# A fitted model's guesses for possibly hypothetical materials (not calculations)

[ML-r2SCAN] tetragonal RaY2PdO5 in P4/mbm: estimated minimum vertical band gap in the presence of SOC = 2.58 eV
[ML-r²SCAN+rVV10] tetragonal Li6Cd2Ag4Hg3Cl20 in P-42m: estimated minimum vertical band gap in the presence of SOC = 1.72 eV
[ML-HSE06] Fr2RbInF6 in Fm-3m: estimated minimum vertical band gap in the presence of SOC = 7.44 eV
[ML-r²SCAN+rVV10] Cs2RbCd2F7 in I4/mmm: estimated minimum vertical band gap in the presence of SOC = 5.19 eV
[ML-HSE06] orthorhombic FrCdCS2 in Cmme: estimated minimum vertical band gap in the presence of SOC = 3.22 eV
[ML-r2SCAN] cubic BaMg2Tl2W4O16 in P2_13: estimated minimum vertical band gap in the presence of SOC = 4.13 eV
[ML-HSE06] orthorhombic SbP3O9 in C222_1: estimated minimum vertical band gap in the presence of SOC = 5.99 eV
[ML-r²SCAN+rVV10] monoclinic K2CaGe2S4 in C2/m: estimated minimum vertical band gap in the presence of SOC = 1.25 eV
[ML-HSE06] trigonal ScSnSe3 in P-31m: estimated minimum vertical band gap in the presence of SOC = 1.32 eV
[ML-r²SCAN+rVV10] monoclinic HfHg2Br4Cl4 in C2: estimated minimum vertical band gap in the presence of SOC = 3.06 eV
[ML-HSE06] monoclinic Zn2HfBr8 in C2/m: estimated minimum vertical band gap in the presence of SOC = 3.75 eV
[ML-r²SCAN+rVV10] Rb3Tm3HfS8 in R-3m (remark: 4f levels left out): estimated minimum vertical band gap in the presence of SOC = 2.25 eV